## As<sub>2</sub>Te<sub>2</sub>S (space group #166), Ge<sub>i</sub>
an ML model of the study of a defect (r2SCAN+rVV10, against HSE06's band edges) results
remark: further charges may be stable
defect formation energy for a midgap Fermi level, minimized over the allowed atomic chemical potentials: 1.59 eV

## AgCuHgSiS4 (space group I-4), Ir on Si's site, in the growth that favours it most
ML-r2SCAN with HSE06 band edges results
remark: further charges may be stable
ΔH<sub>f</sub> (E<sub>F</sub> = E<sub>VBM</sub> + E<sub>g</sub>/2): 2.15 eV

## Zr<sub>3</sub>Au<sub>4</sub>Sn<sub>4</sub> (space group #215), P<sub>Zr</sub>, under the most favorable growth conditions for the defect
ML-r2SCAN with HSE06 band edges results
remark: further charges may be stable
ΔH<sub>f</sub> (E<sub>F</sub> = E<sub>VBM</sub> + E<sub>g</sub>/2): 2.40 eV

## Ca<sub>2</sub>PtSnO<sub>6</sub> (space group #14), Li<sub>Ca</sub>, under the most favorable growth conditions for the defect
ML-r2SCAN with HSE06 band edges results
remark: further charges may be stable
ΔH<sub>f</sub> (E<sub>F</sub> = E<sub>VBM</sub> + E<sub>g</sub>/2): 0.87 eV

## Sc<sub>2</sub>Si<sub>2</sub>O<sub>7</sub> (space group #227), Cl<sub>i</sub>
an ML model of the study of a defect (r2SCAN, against HSE06's band edges) results
remark: further charges may be stable
defect formation energy for a midgap Fermi level, minimized over the allowed atomic chemical potentials: 8.67 eV

## Al<sub>2</sub>Cd<sub>2</sub>Cu<sub>2</sub>Te<sub>3</sub>S<sub>3</sub> (space group #131), V<sub>Al</sub>, under the most favorable growth conditions for the defect
ML-r2SCAN with HSE06 band edges results
remark: further charges may be stable
ΔH<sub>f</sub> (E<sub>F</sub> = E<sub>VBM</sub> + E<sub>g</sub>/2): 1.64 eV

## Rb2PdF6 (space group Fm-3m), interstitial H, in the growth that favours it most
ML-r2SCAN with HSE06 band edges results
remark: further charges may be stable
ΔH<sub>f</sub> (E<sub>F</sub> = E<sub>VBM</sub> + E<sub>g</sub>/2): 0.67 eV

## Na4Ce3YS8 (space group R-3m), Mg on Y's site
an ML model of the study of a defect (r2SCAN, against HSE06's band edges) results
remark: further charges may be stable
defect formation energy for a midgap Fermi level, minimized over the allowed atomic chemical potentials: 0.13 eV

## BSe (space group C2/m), interstitial Ni
an ML model of the study of a defect (r2SCAN+rVV10, against HSE06's band edges) results
remark: further charges may be stable
defect formation energy for a midgap Fermi level, minimized over the allowed atomic chemical potentials: 2.22 eV

## PrOCl (space group #129), Pr<sub>i</sub>, under the most favorable growth conditions for the defect
ML-r2SCAN+rVV10 with HSE06 band edges results
remark: further charges may be stable
ΔH<sub>f</sub> (E<sub>F</sub> = E<sub>VBM</sub> + E<sub>g</sub>/2): 3.63 eV

## LaAl<sub>3</sub>(BO<sub>3</sub>)<sub>4</sub> (space group #1), H<sub>i</sub>, under the most favorable growth conditions for the defect
ML-r2SCAN with HSE06 band edges results
remark: further charges may be stable
ΔH<sub>f</sub> (E<sub>F</sub> = E<sub>VBM</sub> + E<sub>g</sub>/2): 1.62 eV

## CuAlSnSe<sub>4</sub> (space group #82), Ni<sub>i</sub>, under the most favorable growth conditions for the defect
ML-r2SCAN+rVV10 with HSE06 band edges results
remark: further charges may be stable
ΔH<sub>f</sub> (E<sub>F</sub> = E<sub>VBM</sub> + E<sub>g</sub>/2): 1.30 eV

## Zn<sub>7</sub>P<sub>10</sub> (space group #43), Ge<sub>P</sub>, under the most favorable growth conditions for the defect
ML-r2SCAN with HSE06 band edges results
remark: further charges may be stable
ΔH<sub>f</sub> (E<sub>F</sub> = E<sub>VBM</sub> + E<sub>g</sub>/2): 0.59 eV

## Sr9Cu2Zn4O14 (space group C2/m), Y on Sr's site, in the growth that favours it most
ML-r2SCAN with HSE06 band edges results
remark: further charges may be stable
ΔH<sub>f</sub> (E<sub>F</sub> = E<sub>VBM</sub> + E<sub>g</sub>/2): 0.55 eV

## Ag2CdSnS4 (space group Pc), Fe on Cd's site, in the growth that favours it most
ML-r2SCAN+rVV10 with HSE06 band edges results
remark: further charges may be stable
ΔH<sub>f</sub> (E<sub>F</sub> = E<sub>VBM</sub> + E<sub>g</sub>/2): 0.19 eV

## NiGeSe<sub>3</sub> (space group #12), Zn<sub>Ge</sub>, under the most favorable growth conditions for the defect
ML-r2SCAN+rVV10 with HSE06 band edges results
remark: further charges may be stable
ΔH<sub>f</sub> (E<sub>F</sub> = E<sub>VBM</sub> + E<sub>g</sub>/2): 1.44 eV

## HgI<sub>2</sub> (space group #36), I<sub>i</sub>, under the most favorable growth conditions for the defect
ML-r2SCAN+rVV10 with HSE06 band edges results
remark: further charges may be stable
ΔH<sub>f</sub> (E<sub>F</sub> = E<sub>VBM</sub> + E<sub>g</sub>/2): 1.36 eV

## hexagonal perovskite Ba<sub>5</sub>Ta<sub>4</sub>O<sub>15</sub>, K<sub>Ba</sub>, under the most favorable growth conditions for the defect
ML-r2SCAN with HSE06 band edges results
remark: further charges may be stable
ΔH<sub>f</sub> (E<sub>F</sub> = E<sub>VBM</sub> + E<sub>g</sub>/2): -0.07 eV

## ZnSnP2 (space group I-42d), Ta on Zn's site, in the growth that favours it most
ML-r2SCAN with HSE06 band edges results
remark: further charges may be stable
ΔH<sub>f</sub> (E<sub>F</sub> = E<sub>VBM</sub> + E<sub>g</sub>/2): 2.79 eV

## Li<sub>2</sub>BeSnSe<sub>4</sub> (space group #5), Ti<sub>i</sub>, under the most favorable growth conditions for the defect
ML-r2SCAN with HSE06 band edges results
remark: further charges may be stable
ΔH<sub>f</sub> (E<sub>F</sub> = E<sub>VBM</sub> + E<sub>g</sub>/2): 2.45 eV

## AgSbSe (space group #62), H<sub>i</sub>
an ML model of the study of a defect (r2SCAN+rVV10, against HSE06's band edges) results
remark: further charges may be stable
defect formation energy for a midgap Fermi level, minimized over the allowed atomic chemical potentials: 1.42 eV

## CsSb(PO<sub>4</sub>)<sub>2</sub> (space group #147), Sn<sub>Sb</sub>, under the most favorable growth conditions for the defect
ML-r2SCAN with HSE06 band edges results
remark: further charges may be stable
ΔH<sub>f</sub> (E<sub>F</sub> = E<sub>VBM</sub> + E<sub>g</sub>/2): 0.44 eV

## SnS (space group #63), Si<sub>i</sub>
an ML model of the study of a defect (r2SCAN+rVV10, against HSE06's band edges) results
remark: further charges may be stable
defect formation energy for a midgap Fermi level, minimized over the allowed atomic chemical potentials: 2.17 eV

## HgGaSbTe (space group R3m), interstitial Cu
an ML model of the study of a defect (r2SCAN+rVV10, against HSE06's band edges) results
remark: further charges may be stable
defect formation energy for a midgap Fermi level, minimized over the allowed atomic chemical potentials: 0.83 eV